Output of a DFT surrogate for materials that may not exist.

Calculations on an O monovacancy (VO) in C16H14O4S in P-1 with ML-DD-RSH-CAM (remark: further charges may be stable) yield a transition level above valence band (+1/0) of 0.75 eV. Calculations on a β-Al1.25In0.5Ga0.25O3/β-Al1.25Ga0.75O3 heterostructure, coherently strained to (001)-oriented β-In2O3 with an ML model of a dielectric-dependent hybrid + SOC (remark: this method failed a lab check) yield an electron barrier from the first layer into the second of 0.37 eV. Calculations on GaAs0.9375Sb0.0625/Zn0.3125Cd0.6875Se0.875Te0.125 on Ge(001) with ML-HSE06 + SOC (remark: this method failed a lab check) yield an electron barrier from the first layer into the second of -0.30 eV. Calculations on CuTi2SbO6 in P-3 with ML-r²SCAN+rVV10 (remark: without LO-TO splitting) yield a highest zone-center phonon frequency of 730 cm-1. With ML-r²SCAN, we obtain for Nb2FeCo5B2 in P4/mbm a bulk modulus of 245 GPa. Calculations on TiAl(101) deposited on GaN(10−10) (wurtzite structure) with ML-r²SCAN+rVV10 with HSE06 band edges yield an electron barrier of 0.93 eV. With an ML model of the study of a defect (r²SCAN, against HSE06's band edges, with one trapped carrier's self-interaction removed), we obtain for substitutional K on the Ba site (KBa) in Ba4ZrSe6 in R-3c (remark: further charges may be stable) a defect's formation energy in mid-gap, under the growth that favours it of -0.27 eV. Calculations on Na3Ca2BiO6 in Fddd with ML-r²SCANh (remark: without LO-TO splitting) yield a highest zone-center phonon frequency of 547 cm-1. Calculations on Ba3ZnS4 in I-42m with ML-r²SCAN yield an electronic permittivity by r2SCAN of 4.82. With ML-r²SCAN, we obtain for Ti3Cu4/4H-SiC(000-1) an interface energy of 1.10 J/m². With an ML model of the study of adsorption in HSE06+D4 (starting from r²SCAN+rVV10's structures), we obtain for the (010) surface of Ca2Pt2Ga3Sn in Cm an adsorption energy of CO by HSE06+D4 of -1.18 eV. With ML-HSE, we obtain for substitutional Cl on the O site (ClO) in ordered Sr0.2Ca0.8O in C2/m (remark: further charges may be stable) a transition level above valence band (+1/0) of 5.20 eV. With ML-HSE06 + SOC, we obtain for an Al0.6875Ga0.3125Sb/In0.0625Ga0.9375Sb heterostructure, coherently strained to (001)-oriented InP (remark: this method failed a lab check) an electron barrier from the first layer into the second of -0.06 eV. With ML-r²SCAN+rVV10 with HSE06 band edges, we obtain for the NiAl(110)/GaTe monolayer contact (remark: this method failed a lab check) an electron barrier of 0.57 eV. Calculations on a (11-2)-oriented SrHf(AsO4)2 surface in C2/m (from the bulk band edges) with ML-r²SCAN yield an ionization energy of 7.92 eV. Calculations on amorphous Ta47Ni41Sr12 oxide with ML-r²SCAN (remark: a learned potential made the glass) yield a static dielectric constant of 16.0. Calculations on monolayer WS2 on Mo(110) with ML-r²SCAN+rVV10 yield a unrelaxed work of separation of 1.61 J/m². With ML-r²SCAN, we obtain for a neutral Ru monovacancy (VRu) in Ru2Ge in Pnma (Ru-rich) a formation energy of 0.74 eV. With ML-r²SCAN+rVV10, we obtain for Ca6Cd4Cu2As9 in Cmmm a shear modulus of 32.5 GPa. With ML-HSE, we obtain for interstitial H in SrNbON2 in P1 (remark: further charges may be stable) a transition level above valence band (+1/0) of 1.75 eV. With ML-r²SCAN+D3, we obtain for amorphous S0.56As0.36Ge0.04Si0.04 (remark: a learned potential made the glass) a formation energy of -0.15 eV/atom. Calculations on ordered Cs1.5K0.5RuO4 in P-3m1 with ML-r²SCAN yield a static dielectric constant of 9.1. Calculations on Sr2CaSi6 in P6/mmm with ML-r²SCAN yield a bulk modulus of 59 GPa. With ML-r²SCAN, we obtain for a neutral Ru monovacancy (VRu) in Ru3Te4 in P6_3/m (Ru-rich) a formation energy of 0.05 eV. With ML-r²SCAN+rVV10, we obtain for double-layer FePS3 (remark: this method failed a lab check) a work of separation of 0.269 J/m². With ML-r²SCAN, we obtain for PbCu(BO3)2 in R-3 a mean electron effective mass of 1.68 m_e. Calculations on CuS2/6H-SiC(000-1) with ML-r²SCAN with HSE06 band edges (remark: this method failed a lab check) yield an electron barrier of 1.11 eV. With ML-r²SCAN+rVV10 with HSE06 band edges, we obtain for Cr(110) deposited on ZnO(11−20) (wurtzite structure) an electron barrier of -0.31 eV. With ML-r²SCAN, we obtain for Ca3Ni6SiB2 in R-3m a bulk modulus of 117 GPa. With ML-r²SCAN+rVV10, we obtain for Tl2NbCl6 in P4/mnc a formation energy of -1.47 eV/atom. Calculations on Ru2Be3Ge in P4/mmm with ML-HSE yield a predicted band gap of 0.00 eV. Calculations on Hf3Al2BC5 in P6_3mc with ML-r²SCAN+rVV10 yield a formation energy of -0.65 eV/atom.